Surrogate-model predictions

crystal & space group & case & theory & result \\
\hline
SiC & P63mc & Sc migration by the vacancy mechanism, 4H, on Si's site, paired with a vacancy of Si, charge +1 & ML-HSE06 & migration energy 6.01 eV \\
monoclinic HfO2 & - & O on Hf's site next to interstitial O & surrogate HSE06 & binding energy (positive if they attract) (O_Hf(-2) + O_i(-2) → O_Hf–O_i(-4)) 0.5 eV \\